Estimated by a model fitted to DFT

We ran estimated r2SCAN+rVV10 on Fd-3m YNi2(111) on P63/mmc K3As(0001) (remark: this method failed a lab check: work of separation) and found that its work of separation is 1 J/m2.

We ran estimated r2SCAN+rVV10 on tetragonal Nb5Se4 (100) deposited on hexagonal YB2 (10-11) and found that its work of separation is 1.3 J/m2.

When Cmcm Nb2B3(010) on P63/m LaBr3(10-10) is calculated with estimated r2SCAN+rVV10 (remark: this method failed a lab check: work of separation), the work of separation is 0.73 J/m2.

We ran estimated r2SCAN+rVV10 on cubic HfRu (111) deposited on cubic Ir (111) and found that its work of separation is 4.88 J/m2.

When In(101) on PdSi(011) (MnP structure) is calculated with estimated r2SCAN+rVV10 (remark: this method has passed no lab check, and failed one on pairs that react), the work of separation is 1.64 J/m2.

When antiperovskite Ti3AlC (111) deposited on tetragonal Nb5Ge3 (101) is calculated with estimated r2SCAN+rVV10, the work of separation is 4.34 J/m2.

When rhombohedral LiPb (01-12) deposited on orthorhombic PtGe (101) is calculated with estimated r2SCAN+rVV10, the work of separation is 1.71 J/m2.

We ran estimated r2SCAN+rVV10 on cubic ZrRh3 (110) deposited on cubic LaZn (100) and found that its work of separation is 4.33 J/m2.

When α-V3S (110) deposited on tetragonal BaNb7O9 (001) is calculated with estimated r2SCAN+rVV10, the work of separation is 1.78 J/m2.

When face-centered cubic Ag (100) deposited on CsCl-type HoHg (100) is calculated with estimated r2SCAN+rVV10, the work of separation is 2.32 J/m2.

When cubic RbCl (100) deposited on cubic ZnSe2 (100) is calculated with estimated r2SCAN+rVV10, the work of separation is 0.26 J/m2.

When wurtzite-stannite Cu2ZnSiS4 (010) deposited on tetragonal AgLaOS (001) is calculated with estimated r2SCAN+rVV10, the work of separation is 0.72 J/m2.

When tetragonal Ba2CaWO6 (110) deposited on cubic SnF3 (100) is calculated with estimated r2SCAN+rVV10, the work of separation is 1.47 J/m2.

We ran estimated r2SCAN+rVV10 on α-Al (110) deposited on rhombohedral Cs2O (0001) (remark: this method failed a lab check: work of separation) and found that its work of separation is 0.35 J/m2.

We ran estimated r2SCAN+rVV10 on P21/m MoTe2(001) on Pmn21 AgCd2GaS4(100) (remark: this method failed a lab check: work of separation) and found that its work of separation is 0.32 J/m2.

We ran estimated r2SCAN+rVV10 on cubic GaSb (110) deposited on monoclinic SrNb2O6 (010) and found that its work of separation is 0.49 J/m2.